Surrogate-model predictions

With ML-HSE06, we obtain for the C-Fe pair (C<sub>O</sub>–Fe<sub>i</sub>) in β-Ga<sub>2</sub>O<sub>3</sub> (C2/m) (remark: shallow levels aren't counted) an E<sub>c</sub> − ε(5+/4+) of 2.62 eV.